Learned estimates of DFT results for possibly hypothetical materials (not first-principles results):

Calculations on MgCdZn2Se4(001) in I-42m, No. 121 (from the bulk band edges) with ML-HSE yield an ionization energy of 6.3 eV.
With ML-r²SCAN, we obtain for the (20-1) surface of CaP2O6 (calcium metaphosphate) in C2/m, No. 12 (from the bulk band edges) an ionization energy of 9.5 eV.
With ML-r²SCAN, we obtain for the (11-1) surface of Pb2ZrTiO6 in Cc (from the bulk band edges) an ionization energy of 5.5 eV.
With ML-r2SCAN+U, we obtain for Y3RuO6(10-11) in R-3, No. 148 (from the bulk band edges) an ionization energy of 4.2 eV.
Calculations on Sr2BiAlS5(201) in Cmc21, No. 36 (from the bulk band edges) with ML-r2SCAN+rVV10 yield an ionization energy of 5.6 eV.
Calculations on the (0001) surface of GdSiBO5 in P31 (from the bulk band edges) with ML-r²SCAN yield an ionization energy of 7.2 eV.
Calculations on K2Co3S4(131) in Fmmm, No. 69 (from the bulk band edges) with ML-r2SCAN+rVV10 yield an ionization energy of 4.5 eV.
With ML-r²SCAN, we obtain for MgSn2Po2Pd2F21(10-10) in P3, No. 143 (from the bulk band edges) an ionization energy of 8.0 eV.
Calculations on K2EuTa5O15(010) in Pbam, No. 55 (from the bulk band edges) with ML-HSE yield an ionization energy of 7.0 eV.
Calculations on Cs6PtGa4S10(011) in Immm, No. 71 (from the bulk band edges) with ML-r²SCAN yield an ionization energy of 3.9 eV.
With ML-HSE, we obtain for RaVO3Cl(100) in Pnma, No. 62 (from the bulk band edges) an ionization energy of 7.0 eV.
With ML-HSE, we obtain for KPdAuF6(100) in P42nm, No. 102 (from the bulk band edges) an ionization energy of 8.2 eV.